Machine-learning estimates, not calculations

formula	functional	remark	work of separation [J/m²]
B2 ErMg(110)/cubic TbHg(111) stack	ML-predicted r2SCAN+rVV10	-	2.16
cubic PdCu3(100)/monoclinic As2Te3(201) stack	ML-predicted r2SCAN+rVV10	this method failed a lab check: work of separation	1.54
cubic LuPd(110)/cubic BaTe(100) stack	ML-predicted r2SCAN+rVV10	this method failed a lab check: work of separation	1.1
C15 MgCu2(110)/ferroelectric orthorhombic ZrO2(100) stack	ML-predicted r2SCAN+rVV10	this method failed a lab check: work of separation	1.39
trigonal Ag2F(01-11)/hcp Tl(10-10) stack	ML-predicted r2SCAN+rVV10	-	1.1
Li(110) on an IrO2(110) substrate	ML-predicted r2SCAN+rVV10	this method has passed no lab check, and failed one on pairs that react	3.49
orthorhombic PtGe(001)/tetragonal Pd4S(110) stack	ML-predicted r2SCAN+rVV10	-	3.15
B2 HoMg(100)/tetragonal RbAlF4(001) stack	ML-predicted r2SCAN+rVV10	this method failed a lab check: work of separation	0.41
P63/mmc Ti2GaC(0001) on Im-3m Li(100)	ML-predicted r2SCAN+rVV10	-	1.94
Pnma BaH2(100) on P4/mmm K2PtCl4(111)	ML-predicted r2SCAN+rVV10	-	0.42
fcc Ag(110)/cubic TiNiSn(110) stack	ML-predicted r2SCAN+rVV10	this method failed a lab check: work of separation	2.56
Cr(110) on a Sn-terminated SrSnO3(010) substrate	ML-predicted r2SCAN+rVV10	this method failed a lab check: a work of adhesion's change between two substrates	3.1